Estimates, from a fitted model

# ML-estimated linear thermal expansion coefficient [ppm/K]; ML-estimated isotropic shear modulus [GPa]
Pm3̄m MoGa₃, 11 79
CaY₂PtO₆, 10 70
Nb₂Hg₂Te₇, 14 19.3
Ni₂.₂₃Sn₀.₇₇, 13 72
Ag1.71Ga1.29, 20 27.6
Sr3Dy4O9, 9 61
ZnSb0.97Ge0.03, 12 30.9
KGaS₂ (potassium thiogallate), 20 14.3
IrCo₂FeAl₄, 11 111
CsSn2BiO6, 9 68
Ga₄Pd, 17 38.7
Rb2BrF7, 48 8.2
Al2Pb2O7, 6.2 82
Ca2CoGeO6, 11 80
ZrTiCl7, 26 8.3
La0.05Pr1.95O3, 12 47.5
Nb₀.₉₇Rh₀.₀₃, 7.6 35.0
Ti0.8Al0.2, 10 51